Machine-learning estimates, not calculations

AlGa$_3$N$_4$ (010) [Cm] [wurtzite (11-20)] on a NaMgF$_3$ (010) [Pnma] substrate
functional: surrogate r²SCAN+rVV10
work of separation W$_{sep}$: 1.6 J/m2